These calculated values have been blurred a little, so none is exact.

Density functional theory with approximate HSE06 puts the pairing energy (E_F at midgap, energy released on pairing) for C_O-W_In in bixbyite In2O3 (remark: C_O(+6) may not be converged; a level of C_O–W_In may be missing) at about -3.82 eV.
When BiOCl/LaOBr bilayer is treated with approximate r²SCAN+rVV10 with HSE06 band edges, the conduction band offset of BiOCl with respect to LaOBr is about -2.59 eV.
In this work, the lowest calculated energy vs. the NN pair (charge +2, separation 5.68 Å) for Bi_Ge-Bi_Ge in Ge at the approximate r2SCAN level is -0.17 eV.
Note on Lu on Hf's site next to Sn on Hf's site in monoclinic HfO2 (P21/c): charge-state transition level (-1/0) under the CBM with approximate HSE06 is 5.2 eV.
Approximate HSE06 puts the charge-state transition level (-2/0) referenced to the VBM for In_Hf-In_Hf in monoclinic HfO2 (P2_1/c) at 1.1 eV.
Estimated conduction band offset of Te with respect to AlAs for the Te(10-10) (P3_121)/AlAs(100) (F-43m) heterointerface (approximate r²SCAN+rVV10 with HSE06 band edges): -0.23 eV.
Method: approximate r²SCAN+rVV10; property: energy per unit area to separate the interface into unrelaxed slabs; structure: 1L GaTe supported on IrO2(110); value: 0.5 J/m².
Approximate r²SCAN+rVV10 with HSE06 band edges | the CuAu(101)/rhombohedral oxyfluoride-structured YOF(0001) interface | n-SBH | about 3.54 eV
The approximate r2SCAN result for the segregation energy at the most favorable site of a solid solution of nitrogen in aluminum at a temperature of 700 K is about -0.25 eV.
